Properties predicted by machine learning for known or invented materials:

At the ML-r²SCAN+rVV10 with HSE06 band edges level, La2TiO5(001) [Pnma] with a CaCO3(10-11) [R-3c] overlayer shows a hole barrier from CaCO3 into La2TiO5 of -0.4 eV.
According to ML-r²SCAN+rVV10 with HSE06 band edges, CdZnTe2(100) [P-4m2] [zincblende (110)] with a B4C(010) [Cm] overlayer has a hole barrier from B4C into CdZnTe2 of -0.9 eV.
At the ML-r²SCAN+rVV10 with HSE06 band edges level, ZnCr2O4(110) [Fd-3m] with a GeTe(110) [Fm-3m] overlayer shows a hole barrier from GeTe into ZnCr2O4 of 2.3 eV.
According to ML-r²SCAN+rVV10 with HSE06 band edges, ZnGeAs2(110) [I-42d] with a Zn3P2(001) [P42/nmc] overlayer, coincidence cell 2 has a hole barrier from Zn3P2 into ZnGeAs2 of 0.0 eV.
According to ML-r²SCAN+rVV10 with HSE06 band edges, LaOF(001) [P4/nmm] with a Cu2HgSiTe4(001) [I-42m] overlayer has a hole barrier from Cu2HgSiTe4 into LaOF of 2.4 eV.
At the ML-r²SCAN+rVV10 with HSE06 band edges level, CuAlSe2(110) [I-42d] with a SiO2(101) [P43212] overlayer shows a hole barrier from SiO2 into CuAlSe2 of -3.3 eV.
According to ML-r²SCAN+rVV10 with HSE06 band edges, P63/mmc BN(0001) on Fm-3m BaF2(110) has a hole barrier from BN into BaF2 of 1.8 eV.
At the ML-r²SCAN+rVV10 with HSE06 band edges level, Si(100) [Fd-3m] with an InGaSb2(100) [P-4m2] [zincblende (110)] overlayer shows a hole barrier from InGaSb2 into Si of 0.3 eV.
According to ML-r²SCAN+rVV10 with HSE06 band edges, YF3(010) [Pnma] with a CaS(100) [Fm-3m] overlayer has a hole barrier from CaS into YF3 of 5.3 eV.
According to ML-r²SCAN+rVV10 with HSE06 band edges, AlSb(110) [F-43m] with a LaTaO4(100) [P21/c] overlayer has a hole barrier from LaTaO4 into AlSb of -3.9 eV.
According to ML-r²SCAN+rVV10 with HSE06 band edges, R-3m CuAlO2(01-12) on P42/mnm MgH2(100) has a hole barrier from CuAlO2 into MgH2 of 1.5 eV.
At the ML-r²SCAN+rVV10 with HSE06 band edges level, ZnCN2(110) [I-42d] with a KLaTe2(10-14) [R-3m] overlayer shows a hole barrier from KLaTe2 into ZnCN2 of 1.8 eV.